Q: What does ML-r²SCAN with HSE06 band edges give for a Rb vacancy (VRb) in Pb2BaRb2S4 [No. 99] (in the growth limit that most favours this defect) (remark: further charges may be stable)?
A: The formation energy (EF = Eg/2) is 0.3 eV.